Rough figures, taken from calculations and perturbed at random.

For Ti on Ga's site next to a vacancy of O in β-Ga2O3 (C2/m), approximate DFT (r2SCAN) gives the transition level above valence band (+1/0) as about 2.3 eV.
Approximate r²SCAN+rVV10 with HSE06 band edges hole barrier for the TaSb2(20-1) [C2/m]/FeP2(010) [Pnnm] interface (remark: this method failed a lab check: a barrier's change between two metals on one substrate): about 1.3 eV.
Next is GaGeTe/SnS bilayer, where approximate r²SCAN+rVV10 with HSE06 band edges puts the electron barrier from the lower sheet into the upper at -0.95 eV.
Note that the approximate hybrid DFT (HSE06) binding energy (positive if they attract) (between neutral defects) for a vacancy of O next to interstitial H in alpha-SnO (P4/nmm) (remark: the atom fills the vacancy) is about 0.96 eV.
With exchange and correlation described by approximate HSE06 + SOC, the electron barrier from the first layer into the second for the Al0.625In0.375N–Al0.75In0.25N heterointerface, strained to ZnO (0001) is 0.44 eV.
System: P63/mmc Dy(10-11) on Pmc21 InGaN2(010) [wurtzite (10-10)] (remark: this method failed a lab check: work of separation); functional: approximate r²SCAN+rVV10; work of separation: 3.48 J/m².
For the binding energy (positive if they attract) (Si_La(+1) + Sr_La(+1) → Si_La–Sr_La(+2)) for a Sr dopant on a La site adjacent to a Si dopant on a La site in hexagonal La2O3 (remark: the host may rearrange around Si_La–Sr_La(+2); the host may rearrange around Sr_La(+1)), the approximate PBE0 value is 0.9 eV.
For a Ti dopant on a Ga site adjacent to a C dopant on an O site in β-Ga2O3 (No. 12) (remark: the host may rearrange around C_O(+2)), the binding energy (positive if they attract) (C_O(+2) + Ti_Ga(+1) → C_O–Ti_Ga(+3)) expected from approximate hybrid DFT (HSE06) is about -0.91 eV.
What does approximate r²SCAN+rVV10 with HSE06 band edges give for the hole barrier from the lower sheet into the upper of MoTeSe on PtTeSe (remark: this method failed a lab check: barrier for holes)? 0.24 eV.
